Approximate values from a learned model for real and hypothetical materials (not first-principles results).

Compound & Method & Remark & Ec − EF at the interface [eV] \\
\hline
TaN (10-10) [P-62m]/tetragonal SrHCl (001) interface & ML-r2SCAN+rVV10 with HSE06 band edges & this method failed a lab check & 1.5 \\
cubic Ag (110)/monoclinic Lu2Si2O7 (110) interface & ML-r2SCAN+rVV10 with HSE06 band edges & this method failed a lab check & 2.3 \\
W (100) [Im-3m]/rhombohedral Al6Ge5 (10-11) interface & ML-r2SCAN+rVV10 with HSE06 band edges & this method failed a lab check & 0.6 \\
cubic HfN (100)/orthorhombic CaSc2O4 (100) interface, coincidence cell 4 & ML-r2SCAN+rVV10 with HSE06 band edges & this method failed a lab check & 0.9 \\
cubic YPt3 (100)/cubic Na2Te (111) interface & ML-r2SCAN+rVV10 with HSE06 band edges & this method failed a lab check & 0.6 \\
cubic RuAl (110)/cubic SrS (100) interface & ML-r2SCAN+rVV10 with HSE06 band edges & this method failed a lab check & 0.8 \\
Fm-3m Ca(100) on P4mm PbTiO3(100) & ML-r2SCAN+rVV10 with HSE06 band edges & this method failed a lab check & 0.1 \\
cubic Al (100)/tetragonal MgF2 (110) interface & ML-r2SCAN+rVV10 with HSE06 band edges & this method failed a lab check & 2.3 \\
orthorhombic Cr3C2 (100)/tetragonal MgAs4 (100) interface & ML-r2SCAN+rVV10 with HSE06 band edges & this method failed a lab check & 0.9 \\
hexagonal Ti3SiC2 (0001)/monoclinic SrNb2O6 (010) interface & ML-r2SCAN+rVV10 with HSE06 band edges & this method failed a lab check & 0.3 \\
tetragonal MoO2 (001)/monoclinic ZrMo2O8 (001) interface & ML-r2SCAN+rVV10 with HSE06 band edges & this method failed a lab check & 0.9 \\
R-3c Ni3C(01-12) on Pbcn MgTe2O5(010) & ML-r2SCAN+rVV10 with HSE06 band edges & this method failed a lab check & 1.8 \\
orthorhombic CaAg (001)/cubic CoAl2O4 (100) interface & ML-r2SCAN+rVV10 with HSE06 band edges & this method failed a lab check & 2.5 \\
cubic Al (100)/tetragonal BaSrTi2O6 (100) [perovskite (110)] interface & ML-r2SCAN+rVV10 with HSE06 band edges & this method failed a lab check & 0.1 \\
P6/mmm YSi2(10-11) on Fm-3m Rb2O(100) & ML-r2SCAN+rVV10 with HSE06 band edges & this method failed a lab check & 2.1 \\
Fm-3m Ag(111) on R-3m RbErS2(10-11) & ML-r2SCAN+rVV10 with HSE06 band edges & this method failed a lab check; 4f levels left out & 0.8 \\
tetragonal MnPt (001)/monoclinic Gd3BiO3 (100) interface & ML-r2SCAN+rVV10 with HSE06 band edges & this method failed a lab check; 4f levels left out & 1.0 \\
cubic RuAl (110)/rhombohedral SmSI (0001) interface & ML-r2SCAN+rVV10 with HSE06 band edges & this method failed a lab check; 4f levels left out & 0.6 \\
P63/mmc NbSe2(0001) on Fm-3m HfO2(111) & ML-r2SCAN+rVV10 with HSE06 band edges & this method failed a lab check & 3.6 \\
Fm-3m PrH2(110) on Pmn21 AgCu2PS4(010) & ML-r2SCAN+rVV10 with HSE06 band edges & this method failed a lab check; 4f levels left out & 1.1 \\
P63/mcm Zr5Al3C(0001) on P3121 GaAsO4(0001) & ML-r2SCAN+rVV10 with HSE06 band edges & this method failed a lab check & 0.4 \\
monoclinic HfTe3 (001)/cubic AlP (110) interface & ML-r2SCAN+rVV10 with HSE06 band edges & this method failed a lab check & 1.2 \\
Fm-3m NdSe(100) on P4/nmm BaHCl(001) & ML-r2SCAN+rVV10 with HSE06 band edges & this method failed a lab check; 4f levels left out & 0.5 \\
cubic Pb (110)/trigonal BaMg2Bi2 (0001) interface & ML-r2SCAN+rVV10 with HSE06 band edges & this method failed a lab check & 0.6 \\
hexagonal Ru (0001)/hexagonal MnTe (0001) interface & ML-r2SCAN+rVV10 with HSE06 band edges & this method failed a lab check & 1.0 \\
tetragonal ZrAl3 (001)/orthorhombic SrZnO2 (101) interface, coincidence cell 2 & ML-r2SCAN+rVV10 with HSE06 band edges & this method failed a lab check & 0.6 \\
TaN (10-10) [P-6m2]/orthorhombic Ca3Ti2O7 (100) interface & ML-r2SCAN+rVV10 with HSE06 band edges & this method failed a lab check & 1.5 \\
trigonal Sb2Te (0001)/tetragonal Cu2ZnSnS4 (100) interface & ML-r2SCAN+rVV10 with HSE06 band edges & this method failed a lab check & 0.4 \\
cubic NbN (100)/orthorhombic Ca2Al2O5 (110) interface & ML-r2SCAN+rVV10 with HSE06 band edges & this method failed a lab check & 2.4 \\
cubic HoTl (100)/orthorhombic PbZrO3 (001) interface & ML-r2SCAN+rVV10 with HSE06 band edges & this method failed a lab check; 4f levels left out & 0.1 \\
orthorhombic IrSi (010)/tetragonal Ca4As2O (001) interface, coincidence cell 2 & ML-r2SCAN+rVV10 with HSE06 band edges & this method failed a lab check & 0.6 \\
orthorhombic ScSi (010)/hexagonal InN (10-10) interface & ML-r2SCAN+rVV10 with HSE06 band edges & this method failed a lab check & -0.8 \\